{"compound": "BGaN2", "space_group": "Pmc21", "system": "neutral V_B, B-rich", "method": "ML-r2SCAN", "defect formation energy [eV]": 7.25}
{"compound": "Pd5Al3", "space_group": "Pbam", "system": "neutral V_Al, Al-rich", "method": "ML-r2SCAN", "defect formation energy [eV]": 2.12}
{"compound": "SrZn2Ga3Au7", "space_group": "P-31m", "system": "neutral V_Sr, Sr-rich", "method": "ML-r2SCAN", "defect formation energy [eV]": 3.32}
{"compound": "Al3Te4", "space_group": "P63/m", "system": "neutral V_Al, Al-rich", "method": "ML-r2SCAN+rVV10", "defect formation energy [eV]": 0.55}
{"compound": "Ba4Sb2Se", "space_group": "I-42d", "system": "neutral V_Se, Se-rich", "method": "ML-r2SCAN+rVV10", "defect formation energy [eV]": 4.96}
{"compound": "ordered Cd0.75Mg0.25S", "space_group": "P-43m", "system": "neutral V_Mg, Mg-rich", "method": "ML-r2SCAN", "defect formation energy [eV]": 6.27}
{"compound": "Pd48SiP15", "space_group": "Cm", "system": "neutral Si vacancy, Si-rich", "method": "ML-r2SCAN", "defect formation energy [eV]": 2.22}
{"compound": "NiSi (nickel monosilicide)", "space_group": "Pnma", "system": "neutral V_Ni, Ni-rich", "method": "ML-r2SCAN", "defect formation energy [eV]": 2.08}
{"compound": "CaBeGe2N4", "space_group": "I-4", "system": "neutral V_N, N-rich", "method": "ML-r2SCAN", "defect formation energy [eV]": 2.49}
{"compound": "Dy2Ru2GaSi3", "space_group": "Amm2", "system": "neutral V_Dy, Dy-rich", "method": "ML-r2SCAN", "defect formation energy [eV]": 4.43}
{"compound": "Ba2CrAsO6", "space_group": "C2/m", "system": "neutral V_As, As-rich", "method": "ML-r2SCAN+U", "defect formation energy [eV]": 6.59}
{"compound": "Li4Sr2SbTe2I", "space_group": "P3m1", "system": "neutral V_I, I-rich", "method": "ML-r2SCAN+rVV10", "defect formation energy [eV]": 3.83}
{"compound": "Co23C6", "space_group": "Fm-3m", "system": "neutral V_C, C-rich", "method": "ML-r2SCAN", "defect formation energy [eV]": 0.11}
{"compound": "K3BiCd2O6", "space_group": "C2/m", "system": "neutral Cd vacancy, Cd-rich", "method": "ML-r2SCAN", "defect formation energy [eV]": 5.49}
{"compound": "RbYHgTe3", "space_group": "Cmcm", "system": "neutral Te vacancy, Te-rich", "method": "ML-r2SCAN+rVV10", "defect formation energy [eV]": 1.52}
{"compound": "BaSb2O6 (barium antimonate)", "space_group": "P-31m", "system": "neutral V_Sb, Sb-rich", "method": "ML-r2SCAN", "defect formation energy [eV]": 11.43}